Machine-learning estimates, not calculations

Formula & Method & Remark & Interfacial work of separation [J/m2] \\
\hline
PtCoO2(01-12) deposited on LaPb3(110) & ML-r²SCAN+rVV10 & - & 2.01 \\
Nb5Si3(100) deposited on SiO2(001) (P41212) & ML-r²SCAN+rVV10 & this method failed a lab check: work of separation & 2.49 \\
Im-3m Ra(110) on Pm-3m MgPd(110) & ML-r²SCAN+rVV10 & - & 1.46 \\
fcc Co(100) deposited on TiSi2(111) (Fddd) & ML-r²SCAN+rVV10 & - & 3.95 \\